Estimates for ideal, clean interfaces

ScAl3 (110) on top of BAs (110) by ML-estimated r2SCAN+rVV10 (remark: this method failed a lab check: work of separation) → work of separation 2 J/m²
P6/mmm ScB2(0001) on F-43m InAs(111)A by ML-estimated r2SCAN+rVV10 (remark: this method failed a lab check: work of separation) → work of separation 2.4 J/m²
ScB2 (10-11) on top of BaAl2O4 (0001) by ML-estimated r2SCAN+rVV10 (remark: this method failed a lab check: work of separation) → work of separation 2.1 J/m²
Pnnm CaBr2(010) on F-43m GaN(110) by ML-estimated r2SCAN+rVV10 → work of separation 1 J/m²